Machine-learning estimates, not calculations

Q: What does surrogate r²SCAN+rVV10 give for the interface between strontium (001) and magnesium oxide (110) (rock salt type) (remark: this method failed a lab check: a work of adhesion's change between two substrates)?
A: The work of separation is 1.46 J m⁻².

Q: What does surrogate r²SCAN+rVV10 give for P6_3/mmc titanium (0001) grown on R-3m NaTmS2 (0001) (remark: this method failed a lab check: work of separation)?
A: The work of separation is 1.36 J m⁻².

Task: estimate the surrogate r²SCAN+rVV10 result for Immm RbO (001) grown on Fm-3m lithium iodide (100).
Answer: work of separation 0.24 J m⁻²

Q: What does surrogate r²SCAN+rVV10 give for R-3m B13C2 (0001) grown on P-4m2 Ga2AsP (100) [zincblende (110)] (remark: this method failed a lab check: work of separation)?
A: The work of separation is 2.15 J m⁻².

Q: What does surrogate r²SCAN+rVV10 give for R-3m Bi2Te2S (0001) grown on Fm-3m lead sulfide (111)?
A: The work of separation is 0.31 J m⁻².

Task: estimate the surrogate r²SCAN+rVV10 result for Pm-3m LaSn3(100) on Fm-3m Ir(110).
Answer: work of separation 3.91 J m⁻²

Task: estimate the surrogate r²SCAN+rVV10 result for P6_3/mmc cobalt (0001) grown on R-3m bismuth selenide (0001) (remark: this method failed a lab check: work of separation).
Answer: work of separation 1.06 J m⁻²

Task: estimate the surrogate r²SCAN+rVV10 result for P2/c scandium tantalate (010) grown on P4/nmm barium hydride chloride (001).
Answer: work of separation 0.43 J m⁻²

Task: estimate the surrogate r²SCAN+rVV10 result for Fm-3m erbium arsenide (100) grown on I4/mmm molybdenum disilicide (101).
Answer: work of separation 1.79 J m⁻²

Task: estimate the surrogate r²SCAN+rVV10 result for Pm-3m SmRh (110) grown on Fm-3m rubidium bromide (100) (remark: this method failed a lab check: work of separation).
Answer: work of separation 0.5 J m⁻²

Task: estimate the surrogate r²SCAN+rVV10 result for Pm-3m HoRh (110) grown on Pm-3m TmAu (111).
Answer: work of separation 2.46 J m⁻²

Q: What does surrogate r²SCAN+rVV10 give for P4/nmm HfSiS (001) grown on I4/mcm Nb5Ge3 (110)?
A: The work of separation is 1.94 J m⁻².